Estimated by a model fitted to DFT

estimated DFT-HSE06 gives Be on Ga's site next to Ni on Ga's site in beta-Ga2O3 in C2/m (remark: shallow levels aren't counted) a transition level above valence band (-1/-2) of 1.99 eV.
ML-estimated DFT-r2SCAN predicts that interstitial Ta diffusion in monoclinic ZrO₂ (charge state +1) has a migration barrier of 2.66 eV.
surrogate DFT-HSE06 gives Fe at an interstitial site complexed with Ti incorporated on the Hf sublattice in ferroelectric orthorhombic HfO₂ a binding energy (positive if they attract) (Fermi level at the host's own trapped hole's level) of 0.38 eV.
ML-estimated DFT-r2SCAN predicts that interstitial Mn diffusion in rhombohedral LiTaO₃ (charge state +1) has a migration barrier of 1.61 eV.
ML-predicted DFT-HSE06 gives Co at an interstitial site complexed with Li incorporated on the Al sublattice in AlN a binding energy (positive if they attract) (Fermi level at the valence band's top) of 1.82 eV.
estimated DFT-HSE06 predicts that the C vacancy complexed with P incorporated on the Si sublattice in 4H-SiC has a binding energy (positive if they attract) (P_Si(+1) + v_C(0) → P_Si–v_C(+1)) of 1.15 eV.
ML-predicted DFT-HSE06 gives interstitial Nb diffusion in AlAs (charge state 0) a migration barrier of 1.81 eV.
ML-estimated DFT-HSE06 gives F at an interstitial site complexed with Sr incorporated on the Ga sublattice in GaN a binding energy (positive if they attract) (Sr_Ga(-1) + F_i(+1) → Sr_Ga–F_i(0)) of 1.26 eV.
surrogate DFT-HSE06 gives Al on a lattice site complexed with Ag on a lattice site in Si (remark: shallow levels aren't counted) a transition level above valence band (0/-1) of 0.62 eV.
estimated DFT-HSE06 predicts that Na at an interstitial site complexed with Cl incorporated on the S sublattice in 2H-MoS₂ (remark: shallow levels aren't counted) has a transition level below conduction band (+2/+1) of 0.9 eV.
ML-estimated DFT-r2SCAN predicts that interstitial N diffusion in ZnO (charge state -3) has a migration barrier of 1.78 eV.
estimated DFT-r2SCAN predicts that interstitial Ta diffusion in bixbyite In₂O₃ (charge state +2) has a migration barrier of 1.72 eV.